GaN–amorphous Pr0.9Hf0.1O1.55 interface by ML-r2SCAN with hybrid band edges (remark: a learned potential made the glass; this method failed a lab check; 4f levels left out) => electron barrier 1.51 eV
rhombohedral Y2Mg2O5(01-12) surface (No. 155) by ML-r²SCAN => surface energy 1.13 J/m²
Ge (Fd-3m), In on Ge's site by ML-r2SCAN with HSE06 band edges (remark: further charges may be stable) => transition level above valence band (0/-1) 0.01 eV
HfTeS in bilayer form by ML-r2SCAN+rVV10 (remark: this method failed a lab check) => work of separation 0.278 J/m²
Pd4S(100) on SnO2(101) by ML-r2SCAN+rVV10 with HSE06 band edges (remark: this method failed a lab check) => electron barrier 0.25 eV
melt-quenched amorphous Si13.7Ti11.2Y10.2O65 by ML-r²SCAN (remark: a learned potential made the glass) => formation energy -3.22 eV/atom
Pt(100)/1L antimonene junction by ML-r2SCAN+rVV10 => unrelaxed work of separation 2.43 J/m²
triclinic Na2HfGe2O7 (No. 2), Hf(Ge) center by ML-DD-RSH-CAM (remark: further charges may be stable) => transition level above valence band (0/-1) 7.18 eV
tetragonal CaIr2Sn2(101) surface (No. 129) by ML-r²SCAN => surface energy 1.09 J/m²
PtSi in contact with In2AsP(110) by ML-r²SCAN => interface energy 0.65 J/m²
orthorhombic Ag2ZrSe3 (No. 44), V(Ag) center, under the most favorable growth conditions for the defect by ML-r2SCAN+rVV10 with HSE06 band edges (remark: further charges may be stable) => formation energy with Fermi level in mid gap -0.03 eV
tetragonal GeMo2N4 (No. 119) by ML-GGA-PBEsol => predicted band gap 0.00 eV
In3Cu6O11 (R3m) by ML-r2SCAN, quasi-harmonic to first order => mean linear thermal expansion at 300 K by r2SCAN 6.5 10⁻⁶/K
film of Mo3Ge(100) on Ag2F(01-11) by ML-r2SCAN+rVV10 (remark: this method failed a lab check) => work of separation 2.51 J/m²
crystalline NbTi electrode on amorphous HfO2, with 4.5 O/nm² at the interface by ML-r²SCAN (remark: a learned potential made the glass) => unrelaxed work of separation 3.41 J/m²
Ca2AuCr3As4 (P-4m2) by ML-HSE => predicted band gap 0.00 eV
Mg14ZrAl (C2/m) by ML-r²SCAN => bulk modulus 43.5 GPa
triclinic Ni5O5·H2O (No. 2) by ML-HSE => electronic permittivity 4.20
melt-quenched amorphous Ge0.51Sb0.06Te0.34Se0.09 by ML-r2SCAN+rVV10 (remark: a learned potential made the glass) => Young's modulus 33.6 GPa
melt-quenched amorphous Ge0.18Te0.28S0.54 by ML-r2SCAN+rVV10 (remark: a learned potential made the glass) => density 3.65 g/cm³
orthorhombic ZrAuBaZn (No. 47) by ML-r²SCAN => plasma frequency 3.70 eV
tetragonal Ni4IrPd3 (No. 139), single Ni ↔ Ir site swap, charge: 0 by ML-r²SCAN => energy to exchange two nearby atoms -0.16 eV
trigonal Hf2ZrC3(10-15) surface (No. 164) by ML-r²SCAN => surface energy 1.97 J/m²
orthorhombic La6Au5In (No. 71) by ML-r²SCAN => predicted band gap 0.00 eV
BaSr3Ti4O12 (P4/mmm), Ba and Sr on each other's sites, charge: 0 by ML-r²SCAN => energy to exchange two nearby atoms 0.07 eV
monoclinic Y8Ni2Ru (No. 12), V(Y)^0 center, in the yttrium-rich limit by ML-r²SCAN => defect formation energy 1.80 eV
triclinic Zr3SnO8 (No. 2) by ML-r²SCAN => hole mass 3.3 m_e
orthorhombic Zn2CuSi2Ni3Pt5 (No. 16) by ML-r²SCAN => predicted band gap 0.00 eV
C2 Ni5Ge3(100) on Pm-3m TmIn3(111), fit 2 by ML-r2SCAN+rVV10 (remark: this method failed a lab check) => work of separation 2.63 J/m²
orthorhombic Ca3Sn2O7 (No. 63), O(i) diffusion, path: the easiest by ML-r2SCAN on a learned potential's paths => migration barrier 1.20 eV
monoclinic HfNb7N12 (No. 6) by ML-r2SCAN, quasi-harmonic to first order => mean linear thermal expansion at 300 K by r2SCAN 6.6 10⁻⁶/K
Ti3Au on ZnSe(001) by ML-r2SCAN with HSE06 band edges (remark: this method failed a lab check) => electron barrier 0.98 eV